# Output of a DFT surrogate for materials that may not exist (not first-principles results)

| Crystal | Functional | Remark | Threshold shift [V] |
|---|---|---|---|
| a-SiO$_{2}$/a-HfO$_{2}$ interface with Ce–Sn oxide interlayer (cation ratio 75:25) | ML-r2SCAN | a learned potential made the glass; this method failed a lab check; the HfO2 is largely crystalline | -0.416 |
| a-SiO$_{2}$/a-HfO$_{2}$ interface with Tb–Nd oxide interlayer (cation ratio 75:25) | ML-r2SCAN | a learned potential made the glass; this method failed a lab check; the HfO2 is largely crystalline | -0.461 |
| a-SiO$_{2}$/a-HfO$_{2}$ interface with Lu–Sc oxide interlayer (cation ratio 75:25) | ML-r2SCAN | a learned potential made the glass; this method failed a lab check; the HfO2 is largely crystalline | -0.216 |
| a-SiO$_{2}$/a-HfO$_{2}$ interface with Gd–Bi oxide interlayer (cation ratio 75:25) | ML-r2SCAN | a learned potential made the glass; this method failed a lab check; the HfO2 is largely crystalline | -0.570 |
| a-SiO$_{2}$/a-HfO$_{2}$ interface with Bi–W oxide interlayer (cation ratio 50:50) | ML-r2SCAN | a learned potential made the glass; this method failed a lab check; the HfO2 is largely crystalline | -0.485 |
| amorphous SiO2/HfO2 with an oxide layer of 75% Yb and 25% Ce | ML-r2SCAN | a learned potential made the glass; this method failed a lab check; the HfO2 is largely crystalline | -0.298 |
| a-SiO$_{2}$/a-HfO$_{2}$ interface with Ta–V oxide interlayer (cation ratio 75:25) | ML-r2SCAN | a learned potential made the glass; this method failed a lab check; the HfO2 is largely crystalline | -0.285 |
| a-SiO$_{2}$/a-HfO$_{2}$ interface with Mo–Y oxide interlayer (cation ratio 75:25) | ML-r2SCAN | a learned potential made the glass; this method failed a lab check; the HfO2 is largely crystalline | -0.256 |
| a-SiO$_{2}$/a-HfO$_{2}$ interface with Ga–B oxide interlayer (cation ratio 75:25) | ML-r2SCAN | a learned potential made the glass; this method failed a lab check; the HfO2 is largely crystalline | 0.097 |
| amorphous SiO$_{2}$/HfO$_{2}$ with a dipole layer of Y oxide (10.9×10¹⁴ cations/cm²) | ML-r2SCAN | a learned potential made the glass; this method failed a lab check; the HfO2 is largely crystalline | -0.389 |
| amorphous SiO2/HfO2 with an oxide layer of 50% Nb and 50% Ge | ML-r2SCAN | a learned potential made the glass; this method failed a lab check; the HfO2 is largely crystalline | -0.146 |
| a-SiO$_{2}$/a-HfO$_{2}$ interface with Po–Ti oxide interlayer (cation ratio 75:25) | ML-r2SCAN | a learned potential made the glass; this method failed a lab check; the HfO2 is largely crystalline | -0.826 |
| a-SiO$_{2}$/a-HfO$_{2}$ interface with In–Li oxide interlayer (cation ratio 75:25) | ML-r2SCAN | a learned potential made the glass; this method failed a lab check; the HfO2 is largely crystalline | -0.423 |
| a-SiO$_{2}$/a-HfO$_{2}$ interface with Na–Gd oxide interlayer (cation ratio 75:25) | ML-r2SCAN | a learned potential made the glass; this method failed a lab check; the HfO2 is largely crystalline | -1.347 |
| amorphous SiO2/HfO2 with an oxide layer of 50% Po and 50% V, at 10.9×10¹⁴ cations/cm² | ML-r2SCAN | a learned potential made the glass; this method failed a lab check; the HfO2 is largely crystalline | -0.791 |
| a-SiO$_{2}$/a-HfO$_{2}$ interface with Mg–W oxide interlayer (cation ratio 50:50) | ML-r2SCAN | a learned potential made the glass; this method failed a lab check; the HfO2 is largely crystalline | -0.200 |
| a-SiO$_{2}$/a-HfO$_{2}$ interface with Ta–Ac oxide interlayer (cation ratio 75:25) | ML-r2SCAN | a learned potential made the glass; this method failed a lab check; the HfO2 is largely crystalline | -0.271 |
| amorphous SiO2/HfO2 with an oxide layer of 50% Ag and 50% Th | ML-r2SCAN | a learned potential made the glass; this method failed a lab check; the HfO2 is largely crystalline | -0.761 |
| amorphous SiO2/HfO2 with an oxide layer of Sr | ML-r2SCAN | a learned potential made the glass; this method failed a lab check; the HfO2 is largely crystalline | -1.148 |
| a-SiO$_{2}$/a-HfO$_{2}$ interface with Th–Nd oxide interlayer (cation ratio 75:25) | ML-r2SCAN | a learned potential made the glass; this method failed a lab check; the HfO2 is largely crystalline | -0.428 |
| a-SiO$_{2}$/a-HfO$_{2}$ interface with Ba–Tm oxide interlayer (cation ratio 75:25) | ML-r2SCAN | a learned potential made the glass; this method failed a lab check; the HfO2 is largely crystalline | -1.136 |
| amorphous SiO2/HfO2 with an oxide layer of 50% Al and 50% La | ML-r2SCAN | a learned potential made the glass; this method failed a lab check; the HfO2 is largely crystalline | -0.351 |
| a-SiO$_{2}$/a-HfO$_{2}$ interface with Ti–Ho oxide interlayer (cation ratio 75:25) | ML-r2SCAN | a learned potential made the glass; this method failed a lab check; the HfO2 is largely crystalline | -0.111 |
| a-SiO$_{2}$/a-HfO$_{2}$ interface with Ba–Ta oxide interlayer (cation ratio 50:50) | ML-r2SCAN | a learned potential made the glass; this method failed a lab check; the HfO2 is largely crystalline | -0.784 |